Predictions of a model fitted to DFT for real and hypothetical materials (not calculations):

Task: estimate the ML-r2SCAN with HSE06's shift result for amorphous Si90Al10 oxynitride with 65% N (remark: a learned potential made the glass; this method failed a lab check).
Answer: predicted Tauc-plot optical bandgap 4.96 eV